formula & symmetry & system & functional & remark & result \\
\hline
Bi$_6$Hf$_{12}$Na$_2$P$_{21}$Zn & P6$_3$/mmc, No. 194 & - & ML-DFT (r2SCAN) & - & enthalpy of formation -0.89 eV per atom \\
Co$_3$In$_8$Ni$_3$RaRh & Fm-3m, No. 225 & (1 1 1) facet & ML-DFT (r2SCAN) & - & WF 3.34 eV \\
MgIn contact to GaAs(001) & - & - & ML-DFT (r2SCAN) & - & interface energy 0.26 J m⁻² \\
amorphous La$_{0.41}$Si$_{0.32}$Ti$_{0.27}$O$_{1.79}$ & - & - & an ML model of a learned potential & - & mass density (ρ) 4.66 g/cc \\
In$_{0.375}$Ga$_{0.625}$As$_{0.5}$P$_{0.5}$/In$_{0.5}$Al$_{0.5}$As$_{0.8125}$P$_{0.1875}$ interface on InP(110) & - & - & ML-HSE06 with spin–orbit coupling & this method failed a lab check & valence band discontinuity ΔE$_v$ (positive if higher in the first layer) 0.23 eV \\
Ni(001) on Ga$_2$O$_3$(11−20) (corundum structure) & - & - & ML-r2SCAN+rVV10 & this method failed a lab check & work of separation 2.01 J m⁻² \\
amorphous P$_{0.29}$Cu$_{0.28}$Pb$_{0.22}$Ni$_{0.21}$ & - & - & ML-DFT (r2SCAN) & a learned potential made the glass & formation energy E$_f$ -0.03 eV per atom \\
Sb2TaNi2 & P4/mbm & - & ML-DFT (r2SCAN) & - & enthalpy of formation -0.10 eV per atom \\
amorphous Al$_{0.47}$B$_{0.46}$Ta$_{0.07}$O$_{1.57}$ & - & - & ML-r2SCAN with HSE06's shift & a learned potential made the glass; this method failed a lab check & predicted optical band gap E$_g$ from the Tauc plot 5.59 eV \\
CsLa2AsTe2 & P-3m1 & - & ML-r2SCAN+rVV10 & - & predicted bandgap 1.01 eV \\
MnSi on AlGaN2(000-1) & - & - & ML-r2SCAN with HSE06 band edges & this method failed a lab check & E$_c$ − E$_F$ at the interface 0.92 eV \\
Ca8Si11 & Imm2 & (001) surface & ML-DFT (r2SCAN) & - & surface energy 0.65 J m⁻² \\